Surrogate-model predictions

lead zirconate/Ba0.5Pb0.5HfO3 heterojunction on Sr0.5Pb0.5ZrO3(001) by an ML model of a dielectric-dependent hybrid + spin-orbit coupling (remark: this method failed a lab check) -> valence band lineup (first layer measured from the second layer) 0.4 eV
CaZrO3/Ba0.5Sr0.5TiO3 on CaZr0.5Ge0.5O3(001) by an ML model of a dielectric-dependent hybrid + spin-orbit coupling (remark: this method failed a lab check) -> valence band lineup (first layer measured from the second layer) -0.7 eV
β-Al0.25In0.25Ga1.5O3/β-Al0.75Ga1.25O3 heterojunction on β-Al0.75In0.5Ga0.75O3(001) by an ML model of a dielectric-dependent hybrid + spin-orbit coupling (remark: this method failed a lab check) -> valence band lineup (first layer measured from the second layer) 0.0 eV
SrZr0.25Hf0.75O3/KTaO3 on SrTiO3(001) by an ML model of a dielectric-dependent hybrid + spin-orbit coupling (remark: this method failed a lab check) -> valence band lineup (first layer measured from the second layer) -0.1 eV
LaAl0.75Lu0.25O3/barium germanate heterojunction on BaSnO3(001) by an ML model of a dielectric-dependent hybrid + spin-orbit coupling (remark: this method failed a lab check) -> valence band lineup (first layer measured from the second layer) 0.1 eV
silver niobate/strontium hafnate heterojunction on SrTiO3(001) by an ML model of a dielectric-dependent hybrid + spin-orbit coupling (remark: this method failed a lab check) -> valence band lineup (first layer measured from the second layer) 1.3 eV
β-Al1.5Ga0.5O3/β-In0.25Ga1.75O3 heterojunction on β-In0.25Ga1.75O3(010) by an ML model of a dielectric-dependent hybrid + spin-orbit coupling (remark: this method failed a lab check) -> valence band lineup (first layer measured from the second layer) -0.1 eV
β-Ga2O3/β-In0.5Ga1.5O3 heterojunction on β-Al0.75Ga1.25O3(010) by an ML model of a dielectric-dependent hybrid + spin-orbit coupling (remark: this method failed a lab check) -> valence band lineup (first layer measured from the second layer) -0.1 eV
lead titanate/potassium niobate heterojunction on SrZr0.25Ti0.75O3(001) by an ML model of a dielectric-dependent hybrid + spin-orbit coupling (remark: this method failed a lab check) -> valence band lineup (first layer measured from the second layer) 1.0 eV
LaAl0.5Ga0.5O3/BaSnO3 on LaScO3(001) by an ML model of a dielectric-dependent hybrid + spin-orbit coupling (remark: this method failed a lab check) -> valence band lineup (first layer measured from the second layer) 0.7 eV
β-Al1.5Ga0.5O3/β-AlIn0.25Ga0.75O3 heterojunction on β-Al0.5Ga1.5O3(−201) by an ML model of a dielectric-dependent hybrid + spin-orbit coupling (remark: this method failed a lab check) -> valence band lineup (first layer measured from the second layer) -0.4 eV
NaTa0.5Nb0.5O3/lanthanum scandate heterojunction on YLuO3(001) by an ML model of a dielectric-dependent hybrid + spin-orbit coupling (remark: this method failed a lab check) -> valence band lineup (first layer measured from the second layer) 0.2 eV
strontium zirconate/sodium antimonate heterojunction on SrTiO3(001) by an ML model of a dielectric-dependent hybrid + spin-orbit coupling (remark: this method failed a lab check) -> valence band lineup (first layer measured from the second layer) 0.4 eV
Ba0.5Sr0.5HfO3/KTaO3 on SrTiO3(001) by an ML model of a dielectric-dependent hybrid + spin-orbit coupling (remark: this method failed a lab check) -> valence band lineup (first layer measured from the second layer) 0.0 eV
β-Al1.25Ga0.75O3/β-Al0.5In0.25Ga1.25O3 heterojunction on β-Al0.75In0.5Ga0.75O3(010) by an ML model of a dielectric-dependent hybrid + spin-orbit coupling (remark: this method failed a lab check) -> valence band lineup (first layer measured from the second layer) -0.2 eV
potassium metaantimonate/LaAl0.25Lu0.75O3 heterojunction on SrTiO3(001) by an ML model of a dielectric-dependent hybrid + spin-orbit coupling (remark: this method failed a lab check) -> valence band lineup (first layer measured from the second layer) -1.0 eV